Estimated by a model fitted to DFT

hexagonal Mg(0001) on a cubic ScN(100) substrate
functional: ML-predicted r2SCAN+rVV10
remark: this method failed a lab check: work of separation
work of separation (WoS): 0.76 J m⁻²

tetragonal Mo2B(001) on a hexagonal Tm(10-10) substrate
functional: ML-predicted r2SCAN+rVV10
work of separation (WoS): 3.78 J m⁻²

NaCl-type LaBi(100) on a cubic Mo3Si(100) substrate
functional: ML-predicted r2SCAN+rVV10
work of separation (WoS): 2.47 J m⁻²

CrB-type TaB(111) on an α-Ta(110) substrate
functional: ML-predicted r2SCAN+rVV10
work of separation (WoS): 5.38 J m⁻²

face-centered cubic Au(110) on a cubic YPd3(111) substrate
functional: ML-predicted r2SCAN+rVV10
work of separation (WoS): 2.77 J m⁻²

tetragonal ZnF2(100) on a rhombohedral BaTiO3(11-20) substrate
functional: ML-predicted r2SCAN+rVV10
work of separation (WoS): 1.84 J m⁻²

rhombohedral Sb2Te3(0001) on a tetragonal GeO2(100) substrate
functional: ML-predicted r2SCAN+rVV10
work of separation (WoS): 0.24 J m⁻²

Pnma Cs2S(100) on Pc Ag2ZnSiO4(010)
functional: ML-predicted r2SCAN+rVV10
work of separation (WoS): 0.51 J m⁻²

monoclinic MoO2(010) on a body-centered cubic Li(110) substrate
functional: ML-predicted r2SCAN+rVV10
work of separation (WoS): 2.43 J m⁻²

Pm-3m AuZn(110) on Cmc21 HfGeTe4(010)
functional: ML-predicted r2SCAN+rVV10
remark: this method failed a lab check: work of separation
work of separation (WoS): 0.65 J m⁻²

tetragonal Ta2B(101) on a face-centered cubic Au(100) substrate
functional: ML-predicted r2SCAN+rVV10
work of separation (WoS): 3.93 J m⁻²

P63/mmc NiSb(0001) on P63/mmc Co(0001)
functional: ML-predicted r2SCAN+rVV10
work of separation (WoS): 3.43 J m⁻²

film of Cr(110) on TaN-terminated TaN(0001) (ε-TaN structure)
functional: ML-predicted r2SCAN+rVV10
remark: this method has passed no lab check, and failed one on pairs that react
interfacial cleavage energy: 3.61 J m⁻²

cubic TiW(111) [bcc (111)] on a cubic ZnSe(110) substrate
functional: ML-predicted r2SCAN+rVV10
remark: this method failed a lab check: work of separation
work of separation (WoS): 2.41 J m⁻²

tetragonal BiOF(001) on a tetragonal LaOCl(001) substrate
functional: ML-predicted r2SCAN+rVV10
work of separation (WoS): 0.32 J m⁻²

C49 ZrSi2(010) on a cubic SrMg(100) substrate
functional: ML-predicted r2SCAN+rVV10
work of separation (WoS): 2.45 J m⁻²

perovskite Ti3AlN(110) on a rhombohedral KHoS2(10-14) substrate
functional: ML-predicted r2SCAN+rVV10
remark: this method failed a lab check: work of separation
work of separation (WoS): 1.97 J m⁻²

cubic TiC(100) on an orthorhombic Bi2GeO5(100) substrate
functional: ML-predicted r2SCAN+rVV10
remark: this method failed a lab check: work of separation
work of separation (WoS): 1.27 J m⁻²

cubic V3Si(100) on a cubic Rb2S(110) substrate
functional: ML-predicted r2SCAN+rVV10
remark: this method failed a lab check: work of separation
work of separation (WoS): 1 J m⁻²

tetragonal Bi2O2Se(101) on a trigonal CuScS2(11-20) substrate
functional: ML-predicted r2SCAN+rVV10
work of separation (WoS): 0.92 J m⁻²

cubic RuAl(111) on a hexagonal Mg(0001) substrate
functional: ML-predicted r2SCAN+rVV10
work of separation (WoS): 3.35 J m⁻²

film of Sn(100) on Sr-terminated SrSnO3(010) (orthorhombic perovskite type)
functional: ML-predicted r2SCAN+rVV10
remark: this method failed a lab check: a work of adhesion's change between two substrates
interfacial cleavage energy: 0.75 J m⁻²

Hf(0001) on Ta2O5(110) (B-type pentoxide structure)
functional: ML-predicted r2SCAN+rVV10
remark: this method failed a lab check: a work of adhesion's change between two substrates
interfacial cleavage energy: 2.52 J m⁻²

Fm-3m PtSn2(111) on P4/mmm K2PtCl4(100)
functional: ML-predicted r2SCAN+rVV10
remark: this method failed a lab check: work of separation
work of separation (WoS): 0.27 J m⁻²